Machine-learning estimates, not calculations

| Compound | Theory | Remark | Interfacial work of separation [J/m²] |
|---|---|---|---|
| CoSn2(100) covered by NdCd(110) | ML-predicted r²SCAN+rVV10 | - | 1.85 |
| Sr3P2O8(01-15) covered by WB2(0001) | ML-predicted r²SCAN+rVV10 | this method failed a lab check: work of separation | 1.31 |